Estimates, from a fitted model

# ML-estimated optical dielectric constant; ML-estimated energy of formation [eV/atom]
Cs3LiI4, 3.1 -1.7
Ti2Ba3O7, 4.4 -3.4
Al0.12Ga0.38In0.5P0.75As0.25, 9 -0.43
cubic Mg2Cs2Se3O12 [P2_13], 2.6 -1.7
Y0.6In0.4N, 7.4 -1.2
SbSnBSe4, 10 -0.31
Zn2Tl3Ba4F15, 2.7 -3.2
HgI0.25Br0.75, 5.4 -0.46
Na2Sr2O3, 3.1 -2.4
BiFe3Ga6TaO16, 4.4 -2.1
Al0.64In0.13Ga0.0782B0.1518N, 4.5 -1.2
RbLaSiS4, 4.6 -1.7
Ta2Fe0.95Ga0.05O6, 4.9 -2.8
Fe12Zn2Sr2O22, 5.2 -1.9
palladium(IV) chloride, 5.2 -0.41
Ca0.5Cs0.5Ga2Se3, 5.7 -1.1